Machine-learning estimates, not calculations

| compound | theory | remark | work of separation [J/m²] |
|---|---|---|---|
| P63/mmc Mg(0001) on Fm-3m ScN(100) | ML-predicted r2SCAN+rVV10 | this method failed a lab check: work of separation | 0.76 |